Machine-learning estimates, not calculations

Compound & Method & Remark & Work of separation [J/m²] \\
\hline
film of IrSi(101) on ThSe$_2$(101) & ML-r2SCAN+rVV10 & this method failed a lab check: work of separation & 0.92 \\
P63/mmc Er(0001) on P63/mmc Pt2Si3(0001) & ML-r2SCAN+rVV10 & - & 3.79 \\
Cmc21 ZrGeTe4(010) on P42/mnm SnO2(100) & ML-r2SCAN+rVV10 & - & 0.24 \\
film of ZrTe$_3$(001) on YZn(110) & ML-r2SCAN+rVV10 & - & 1.53 \\
film of Nb$_3$Pt(100) on TbMg(110) & ML-r2SCAN+rVV10 & - & 2.97 \\
film of BaPd(010) on ScPt(110) & ML-r2SCAN+rVV10 & - & 1.38 \\
film of Ta$_2$GaC(0001) on Ag(111) & ML-r2SCAN+rVV10 & - & 3.39 \\
film of TmIn$_3$(111) on 4H SiC(0001)A & ML-r2SCAN+rVV10 & this method failed a lab check: work of separation & 3.58 \\
film of Ca$_4$P$_2$O(001) on AgInTe$_2$(001) & ML-r2SCAN+rVV10 & - & 1.13 \\
Pm-3m TbMg(111) on P63/mmc Ti2AlN(0001) & ML-r2SCAN+rVV10 & - & 2.74 \\
film of Ni$_3$P(110) on ScSi(111) & ML-r2SCAN+rVV10 & - & 2.67 \\
film of ZnTe(110) on P$_2$O$_5$(100) & ML-r2SCAN+rVV10 & - & 0.12 \\
film of ferroelectric orthorhombic HfO$_2$(110) on cubic CdSe(110) & ML-r2SCAN+rVV10 & - & 0.78 \\
Fd-3m Ge(110) on Pnma LaFeO3(100) & ML-r2SCAN+rVV10 & - & 1.58 \\
film of Ra(110) on NbAs$_2$(20$\bar{1}$) & ML-r2SCAN+rVV10 & - & 1.81 \\
film of MgAu(110) on LiBr(100) & ML-r2SCAN+rVV10 & this method failed a lab check: work of separation & 0.36 \\
Pm-3m ScF3(110) on C2 BaTi2O5(10-1) & ML-r2SCAN+rVV10 & - & 1.34 \\
Fm-3m Co2FeGa(100) on Fd-3m Si(110) & ML-r2SCAN+rVV10 & this method failed a lab check: work of separation & 3.89 \\
Cmcm CaAg(010) on Pm-3m NiAl(110) & ML-r2SCAN+rVV10 & - & 1.89 \\
Pm-3m TmIn3(111) on P-6m2 LiPd(0001) & ML-r2SCAN+rVV10 & - & 2.59 \\
film of body-centered cubic W(100) on LaNbO$_4$(110) & ML-r2SCAN+rVV10 & this method failed a lab check: work of separation & 1.75 \\
film of TeO$_2$(110) on TlF$_3$(101) & ML-r2SCAN+rVV10 & - & 1 \\
film of YB$_{12}$(110) on BiAlO$_3$(11$\bar{2}$0) & ML-r2SCAN+rVV10 & this method failed a lab check: work of separation & 2.77 \\
film of YbPd(111) on BaNiF$_6$(11$\bar{2}$0) & ML-r2SCAN+rVV10 & this method failed a lab check: work of separation & 4.72 \\